Estimates for ideal, clean interfaces

compound & functional & remark & ideal work of separation [J m⁻²] \\
\hline
cubic ScF$_3$(100)/orthorhombic LaYO$_3$(100) interface & estimated r2SCAN+rVV10 & - & 1.62 \\
cubic CoAl(100)/trigonal Sc$_2$C(0001) interface & estimated r2SCAN+rVV10 & - & 4.37 \\
P63/mmc Os(10-10) on Pnma CoB(110) & estimated r2SCAN+rVV10 & - & 5.1 \\
interface between Y(0001) and TiAl-ended Ti$_3$AlC(111) & estimated r2SCAN+rVV10 & this method has passed no lab check, and failed one on pairs that react & 2.82 \\